Ca2Zn5Ni8Ir (I-4m2)
functional: ML-r2SCAN
plasma frequency: 2.91 eV

SrFe2PN (Cmcm)
functional: ML-r2SCAN
plasma frequency: 0.71 eV

Sc6RuSb2 (P-62m)
functional: ML-r2SCAN
plasma frequency: 1.84 eV

Mo4InB4 (R3)
functional: ML-r2SCAN
plasma frequency: 3.33 eV

Ba4Sc5GaPd3Pb3 (Pmm2)
functional: ML-r2SCAN
plasma frequency: 1.73 eV

PmUSn3 (C2/m)
functional: ML-r2SCAN
plasma frequency: 2.10 eV

Cr3Te2S2 (C2/m)
functional: ML-r2SCAN
plasma frequency: 1.87 eV

CuPtGeS4 (Imma)
functional: ML-r2SCAN
plasma frequency: 2.46 eV

Pu2Sc3U2O8 (Cm)
functional: ML-r2SCAN
plasma frequency: 0.84 eV

Sc12NbC7 (R-3)
functional: ML-r2SCAN
plasma frequency: 1.66 eV

HfSnZnIn (I4/mcm)
functional: ML-r2SCAN
plasma frequency: 5.02 eV

Cu2RhIn (P4/mmm)
functional: ML-r2SCAN
plasma frequency: 5.08 eV